Predictions of a model fitted to DFT for possibly hypothetical materials (not simulated directly)

- amorphous SiO2/HfO2 gate stack with 50% Pm–50% Y oxide dipole layer: ML-r²SCAN (remark: a learned potential made the glass; this method failed a lab check; the HfO2 is largely crystalline) threshold voltage shift -0.484 V
- amorphous SiO2/HfO2 gate stack with 10.9×10¹⁴ cations/cm² in its HoO_x dipole layer: ML-r²SCAN (remark: a learned potential made the glass; this method failed a lab check; the HfO2 is largely crystalline) threshold voltage shift -0.340 V
- amorphous SiO2/HfO2 gate stack with 50% Dy–50% Sn oxide dipole layer: ML-r²SCAN (remark: a learned potential made the glass; this method failed a lab check; the HfO2 is largely crystalline) threshold voltage shift -0.201 V
- amorphous SiO2/HfO2 with an oxide layer of 75% Li and 25% Th: ML-r²SCAN (remark: a learned potential made the glass; this method failed a lab check; the HfO2 is largely crystalline) threshold voltage shift -0.838 V
- amorphous SiO2/HfO2 gate stack with 75% Lu–25% Mo oxide dipole layer: ML-r²SCAN (remark: a learned potential made the glass; this method failed a lab check; the HfO2 is largely crystalline) threshold voltage shift -0.153 V
- amorphous SiO2/HfO2 with an oxide layer of 75% Y and 25% Tc: ML-r²SCAN (remark: a learned potential made the glass; this method failed a lab check; the HfO2 is largely crystalline) threshold voltage shift -0.362 V
- amorphous SiO2/HfO2 gate stack with 50% La–50% Na oxide dipole layer: ML-r²SCAN (remark: a learned potential made the glass; this method failed a lab check; the HfO2 is largely crystalline) threshold voltage shift -1.200 V
- amorphous SiO2/HfO2 gate stack with 50% Gd–50% Ca oxide dipole layer: ML-r²SCAN (remark: a learned potential made the glass; this method failed a lab check; the HfO2 is largely crystalline) threshold voltage shift -0.698 V
- amorphous SiO2/HfO2 gate stack with 75% Al–25% Te oxide dipole layer: ML-r²SCAN (remark: a learned potential made the glass; this method failed a lab check; the HfO2 is largely crystalline) threshold voltage shift -0.069 V
- amorphous SiO2/HfO2 gate stack with 75% Sr–25% Sm oxide dipole layer: ML-r²SCAN (remark: a learned potential made the glass; this method failed a lab check; the HfO2 is largely crystalline) threshold voltage shift -1.026 V
- amorphous SiO2/HfO2 gate stack with 50% Tb–50% Sc oxide dipole layer: ML-r²SCAN (remark: a learned potential made the glass; this method failed a lab check; the HfO2 is largely crystalline) threshold voltage shift -0.286 V
- amorphous SiO2/HfO2 gate stack with 75% Tl–25% Mg oxide dipole layer: ML-r²SCAN (remark: a learned potential made the glass; this method failed a lab check; the HfO2 is largely crystalline) threshold voltage shift -1.049 V